Estimated by a model fitted to DFT

Calculations on K at the Hf position paired with a Hf vacancy in m-HfO2 with ML-predicted HSE06 yield a complex binding energy ((K_Hf-V_Hf)⁻¹ from K_Hf⁻¹ + V_Hf⁰, energy cost of separating the pair) of 2.52 eV.